| Compound | Space group | System | Functional | Surface energy [J/m²] |
|---|---|---|---|---|
| nickel iridium arsenide NiIrAs6 | C2/m, No. 12 | (100) facet | ML-r²SCAN | 0.80 |
| BaSr5B18Se6S3 | P-1 | (01-2) surface | ML-r²SCAN+rVV10 | 0.85 |
| intermetallic Hf3Ni2Cu (001) | Cmmm, No. 65 | - | ML-r²SCAN | 2.03 |
| manganese gallium hydride Mn3GaH | P4mm, No. 99 | (102) facet | ML-r²SCAN | 1.33 |
| yttrium aluminum sulfide Y3AlS6 | Cmc21, No. 36 | (001) facet | ML-r²SCAN | 0.72 |
| Zn9Cd3Cu3Ag9Bi2 (110) | I4/mmm, No. 139 | - | ML-r²SCAN | 0.77 |
| Mn3Se2S4 | P3m1 | (11-21) surface | ML-r²SCAN+rVV10 | 0.60 |
| GeTe | Cmcm | (100) surface | ML-r²SCAN | 0.12 |